At the ML-HSE06 level, Ga2ZrO5 in C2/c shows an optical dielectric constant of 3.94. According to ML-r2SCANh, Li2SrSn2Te4 in R3m has an optical dielectric constant of 10.4. According to ML-HSE06, Li2ZrSe3 in Cmcm has an optical dielectric constant of 7.05. At the ML-r2SCANh level, K6O(AsO4)Cl in F-43m shows an optical dielectric constant of 2.29. According to ML-HSE06, CaFeVO5 in Pm has an optical dielectric constant of 4.44. At the ML-HSE06 level, ScCuAsO4 in Cmce shows an optical dielectric constant of 4.38. At the ML-HSE06, on the structure from HSEsol level, AgIn3As2Te2 in P-4m2 shows a HSE06 electronic dielectric constant of 10.4. According to ML-r2SCAN+U and HSE06, KP(SO4)2 in C2/m has an optical dielectric constant of 2.38. According to ML-r²SCAN, LiGaSi2As2P2 in C222_1 has a clamped-ion permittivity ε∞ computed with the r2SCAN functional of 9.8. According to ML-r²SCAN, Sn(SO3)2 in P21/c has a clamped-ion permittivity ε∞ computed with the r2SCAN functional of 3.06. At the ML-HSE06, on the structure from r2SCAN+U level, Cu3ZnV4O14 in P1 shows an optical dielectric constant of 4.03. According to ML-r²SCAN, Sr(HF2)2 in Fddd has a clamped-ion permittivity ε∞ computed with the r2SCAN functional of 2.00. At the ML-r²SCAN level, cubic double perovskite Sr2ScTaO6 shows a clamped-ion permittivity ε∞ computed with the r2SCAN functional of 4.26. According to ML-r2SCAN and r2SCAN+rVV10, Ga2AsSe3 in C2/m has an optical dielectric constant of 7.65. At the ML-r2SCANh level, Ra2ZnBi2 in Ibam shows an optical dielectric constant of 11.1. According to ML-HSE06, CaAl2As2O7 in R32 has an optical dielectric constant of 2.87. At the ML-HSEsol level, InSb3O6(PO4)2 in R-3m shows an optical dielectric constant of 3.02. At the ML-r²SCAN level, RbK3PO3N in P213 shows a clamped-ion permittivity ε∞ computed with the r2SCAN functional of 2.58. According to ML-r²SCAN, Cs2AgVS4 in Fddd has a clamped-ion permittivity ε∞ computed with the r2SCAN functional of 4.09. At the ML-r2SCANh level, Ca6SiO8 in I-43m shows an optical dielectric constant of 3.02. According to ML-r²SCAN, K2AgVS4 in Fddd has an optical dielectric constant of 4.50. At the ML-r2SCAN and r2SCAN+rVV10 level, PbBiBS4 in P-1 shows an optical dielectric constant of 7.81. At the ML-r2SCAN+U and HSE06 level, SrFe(RuO3)2 in R-3 shows an optical dielectric constant of 6.95. According to ML-r²SCAN, H4BaN2 in I4_1/amd has an optical dielectric constant of 3.03.